Surrogate-model predictions

At the surrogate HSE06 level, Be on Al's site next to Zr on Al's site in α-Al2O3 (space group R-3c) shows a pairing energy (neutral defects, energy cost of separating the pair) of 5.77 eV.

At the surrogate HSE06 level, the Cd_Hf-V_O complex in m-HfO2 shows a pairing energy (neutral defects, energy cost of separating the pair) of 7.31 eV.